Surrogate-model predictions

| Formula | Method | Remark | Interfacial work of separation [J m⁻²] |
|---|---|---|---|
| tetragonal Cs2HgO2(101) grown on rhombohedral GeSb2Te4(0001) | ML-estimated r2SCAN+rVV10 | - | 0.2 |
| rhombohedral HgIn(10-14) grown on monoclinic Nb6C5(11-1) | ML-estimated r2SCAN+rVV10 | - | 2.4 |
| tetragonal CuAl2(211) grown on cubic Nb(110) | ML-estimated r2SCAN+rVV10 | - | 3.7 |
| Pnma Ir2Si(010) on Cmcm ZrSi(010) | ML-estimated r2SCAN+rVV10 | - | 4.9 |
| tetragonal Ni2B(110) grown on rhombohedral PtCoO2(01-12) | ML-estimated r2SCAN+rVV10 | - | 2.8 |
| P21/c TaON(100) on P21/m TiS3(001) | ML-estimated r2SCAN+rVV10 | - | 0.3 |
| cubic ThRh3(111) grown on cubic YPd3(110) | ML-estimated r2SCAN+rVV10 | - | 3.2 |
| F-43m SiC(100) on Cmce Ba2PdF6(100) | ML-estimated r2SCAN+rVV10 | - | 3.5 |
| cubic Ir(100) grown on TiO2(112) [I4_1/amd] | ML-estimated r2SCAN+rVV10 | this method failed a lab check: work of separation | 1.7 |
| P-3m1 Ni2In3(01-11) on C2 Ni5Ge3(100) | ML-estimated r2SCAN+rVV10 | - | 2.6 |
| cubic InTe(111) grown on cubic Pt(111) | ML-estimated r2SCAN+rVV10 | - | 2.6 |
| C2/m Gd3BiO3(100) on Fm-3m LiBr(100) | ML-estimated r2SCAN+rVV10 | - | 0.6 |